Surrogate-model predictions

{"compound": "monoclinic HfO2", "system": "rhenium incorporated on the hafnium sublattice paired with bromine incorporated on the oxygen sublattice (Re(Hf)–Br(O))", "method": "ML-hybrid DFT (HSE06)", "association energy for (Br(O)–Re(Hf))^- formed from Br(O)^+ + Re(Hf)^2- (positive = bound) [eV]": 1.55}